Estimates from a network trained on simulations for materials that may not exist (not first-principles results):

Formula & Space group & Method & Result \\
\hline
Rb2(OH)Br & P21/m & ML-HSE06 & clamped-ion dielectric permittivity ε(∞) 2.40 \\
RbGaI$_3$ & P2$_1$/c, no. 14 & ML-r2SCAN & high-frequency dielectric constant ε$_∞$ (r2SCAN) 3.69 \\
lithium gallium ditelluride & I$\bar{4}$2d, no. 122 & ML-r2SCAN & high-frequency dielectric constant ε$_∞$ (r2SCAN) 6.50 \\
SbAsO$_5$ & Pnma, no. 62 & ML-r2SCAN & high-frequency dielectric constant ε$_∞$ (r2SCAN) 3.22 \\
SrBe$_{15}$O$_{16}$ & P3, no. 143 & ML-HSE06 & clamped-ion dielectric permittivity ε(∞) 2.89 \\
Sr3Lu3Al4GaO15 & P21 & ML-r2SCAN & clamped-ion dielectric permittivity ε(∞) 3.30 \\
Na3LaBi2S6 & C2/m & ML-r2SCAN & high-frequency dielectric constant ε$_∞$ (r2SCAN) 6.59 \\
cesium metatitanate & Pnma, no. 62 & ML-r2SCAN & high-frequency dielectric constant ε$_∞$ (r2SCAN) 3.25 \\
CoFe14MnO16 & P4/mmm & ML-r²SCAN+U and HSE06 & clamped-ion dielectric permittivity ε(∞) 5.23 \\
LiPd(SeO4)F & P-1 & ML-HSE06 & clamped-ion dielectric permittivity ε(∞) 3.09 \\
AgGa$_5$Se$_4$S$_4$ & P$\bar{4}$2m, no. 111 & ML-r2SCAN & clamped-ion dielectric permittivity ε(∞) 6.37 \\
BaSr$_3$Si$_2$Mn$_2$O$_{12}$ & P4/mmm, no. 123 & ML-r2SCAN & high-frequency dielectric constant ε$_∞$ (r2SCAN) 6.03 \\
LiDyLu$_6$Se$_5$S$_6$ & R$\bar{3}$m, no. 166 & ML-HSE06 & clamped-ion dielectric permittivity ε(∞) 5.71 \\
Sr2VO3(AsO4) & Cm & ML-HSE06 & clamped-ion dielectric permittivity ε(∞) 2.89 \\
HgZn2S3 & Cc & ML-r2SCAN & high-frequency dielectric constant ε$_∞$ (r2SCAN) 6.40 \\
LuGaHfO$_5$ & Pnma, no. 62 & ML-HSE06 & clamped-ion dielectric permittivity ε(∞) 3.72 \\
SrYScTe$_4$ & P2/m, no. 10 & ML-r2SCAN & high-frequency dielectric constant ε$_∞$ (r2SCAN) 7.74 \\
Be$_3$SeS$_2$ & Cc, no. 9 & ML-HSE06 & clamped-ion dielectric permittivity ε(∞) 5.13 \\
Sr6Y2Rh4O15 & P2/c & ML-r2SCAN & high-frequency dielectric constant ε$_∞$ (r2SCAN) 5.08 \\
Ca2 Cu1 O6 Te1 & No. 14 & ML-HSE06 & clamped-ion dielectric permittivity ε(∞) 3.88 \\
SrHgO$_2$ & Cm, no. 8 & ML-r²SCANh & clamped-ion dielectric permittivity ε(∞) 3.66 \\
NaCo3(SO4)2(OH)6 & R-3m & ML-HSE06 & clamped-ion dielectric permittivity ε(∞) 2.80 \\
Nd$_2$ScZn$_2$AsIrO$_7$ & P4/nmm, no. 129 & ML-r²SCANh & clamped-ion dielectric permittivity ε(∞) 6.18 \\
Tl$_3$In$_3$TeSe$_6$ & P$\bar{1}$, no. 2 & ML-r²SCAN and r²SCAN+rVV10 & clamped-ion dielectric permittivity ε(∞) 10.7 \\